Estimates, from a fitted model

# ML-estimated ionization energy [electron-volts]; ML-estimated melting point [K]; ML-estimated shear modulus [gigapascals]
CsIn$_{0.09}$Tl$_{0.81}$Cl$_{3}$: 6.90 684 7.2
Pt$_{0.97}$S$_{1.9}$Te$_{0.1}$: 5.98 1275 34
MnSnH$_{6}$Br$_{3}$O (No. 221): 6.18 481 7.3
Ca$_{2}$Zr$_{2}$AgSbSe$_{8}$: 5.91 1325 21
Li$_{0.1}$Zn$_{0.9}$Ge$_{1.6}$Ga$_{0.4}$N$_{3}$: 6.47 1733 100
Rb$_{5}$SiP$_{3}$: 2.04 975 8
ZrSe$_{1.4}$S$_{0.6}$: 6.34 1545 25
Teflon: 9.59 152 3.4